Sc4Co3Pd [P4/mmm] by ML-r2SCAN meta-GGA -> unscreened plasma frequency 4.19 eV
ScAlN$_2$ (scandium aluminum nitride) [#26], magnesium replacing scandium by ML-r2SCAN with HSE06 band edges (remark: further charges may be stable) -> (0/-1) defect level above the top of the valence band 0.65 eV
I41/amd ZrSiO4(100) on F-43m BeS(110), fit 2 by ML-r2SCAN+rVV10 with HSE06 band edges -> valence band offset E$_v$(ZrSiO$_4$) − E$_v$(BeS) -2.77 eV
ZrIBr [#157] by ML-r2SCAN meta-GGA -> ε$_{elec}$ from r2SCAN 9.2
Rh$_2$MgGe$_2$ (rhodium magnesium germanide) [#164], (0001) surface plane by an ML model of the study of adsorption in HSE06 (starting from r2SCAN's structures) -> ΔE$_{ads}$(CO) at the HSE06 level -1.01 eV
FeNi$_4$Ag$_5$ intermetallic [#123] by ML-r2SCAN meta-GGA -> bulk modulus B$_0$ 139 GPa
R-3m Ba3Nb2O8(01-12) on Pa-3 PtP2(110) by ML-r2SCAN+rVV10 with HSE06 band edges -> valence band offset E$_v$(Ba$_3$Nb$_2$O$_8$) − E$_v$(PtP$_2$) -2.81 eV
HfVN3 [P63/mmc], (10-10) surface by ML-r2SCAN meta-GGA -> surface energy σ 1.06 J m-2
Mg$_2$VO$_3$(NO$_4$) [#8], neutral nitrogen vacancy, under nitrogen-rich conditions by ML-r2SCAN meta-GGA -> formation energy E$_f$ 3.92 eV
CuGeIrS$_4$(001) slab [#74] by ML-r2SCAN+rVV10 -> surface energy σ 0.91 J m-2
BaZn(CO$_3$)F$_2$ [#176], nitrogen replacing oxygen by ML-DD-RSH-CAM (remark: further charges may be stable) -> (0/-1) defect level above the top of the valence band 4.80 eV
ThAl$_4$Co$_4$TcPt [#74] by ML-r2SCAN meta-GGA -> unscreened plasma frequency 2.80 eV
a-SiO$_2$ with an Al$_3$W overlayer by ML-r2SCAN meta-GGA (remark: a learned potential made the glass) -> unrelaxed W$_{sep}$ 0.67 J m-2
HfAl$_2$Zn intermetallic [#139] by ML-r2SCAN meta-GGA -> formation energy -0.37 eV atom⁻¹
Rb$_2$AgCoO$_4$ (rubidium silver cobalt oxide) [#38] by ML-r2SCAN+U -> electron effective mass 3.3 mₑ
Ta3AlCl2O10 [I212121] by ML-HSE06 hybrid DFT -> high-frequency relative permittivity 3.94
RbTlF$_2$ (rubidium thallium fluoride) [#26] by ML-r2SCAN meta-GGA -> electron effective mass 0.63 mₑ
MnHf(SO$_4$)$_3$ [#161], T = 300 K by ML-r2SCAN+U -> isotopically pure lattice thermal conductivity 0.82 W m-1 K-1
AgGa$_3$As$_2$O$_2$ [#42] by ML-HSE06 hybrid DFT -> estimated band-gap energy 0.22 eV
La$_2$Zn$_5$In$_3$ intermetallic [#72], (101) surface plane by ML-r2SCAN meta-GGA -> work function 3.88 eV
Na4AlGaSbAsO10 [P4mm], (001) surface by ML-r2SCAN meta-GGA -> surface energy σ 0.84 J m-2
Fr$_2$NaEuCl$_6$ (francium sodium europium chloride) [#225] by ML-r2SCAN+rVV10 -> formation energy -2.37 eV atom⁻¹
gallium(III) selenide [#9], arsenic replacing selenium by an ML model of the study of a defect (r2SCAN, against HSE06's band edges, with one trapped carrier's self-interaction removed) (remark: further charges may be stable) -> formation energy of the defect with the Fermi level at mid-gap, under growth conditions that favour it 0.56 eV
CrIr$_5$Pt$_2$ intermetallic [#139] by ML-r2SCAN meta-GGA -> elastic shear modulus 177 GPa